Output of a DFT surrogate (not simulated directly)

Fe₂Ga₄Mg₅Te₉Se₄ in Fdd2 (at T = 300 K) was studied in ML-r2SCAN, where its isotopically pure lattice thermal conductivity equals 3.5 W/(m K).